# Learned estimates of DFT results for possibly hypothetical materials

We ran ML-r2SCAN+rVV10 on Sc$_3$P (space group #62) and found that its E$_f$ is -0.90 eV per atom.